Estimates from a network trained on simulations (not calculations)

[ML-r2SCAN+rVV10] Ca7Sn12As2 (space group Fm-3m, No. 225): bulk modulus = 43.1 GPa
[ML-DFT (r2SCAN)] Zn9Cd3In2Ga9 (space group Immm, No. 71): bulk modulus = 62 GPa